Formula, Symmetry, Functional, Result
triclinic CsTlAtCl3F3, P-1, ML-r2SCAN+rVV10, predicted Eg^dir (with SOC) 1.81 eV
YNi2GaSi, P4/nmm, ML-r2SCAN, color coordinate L* 75.6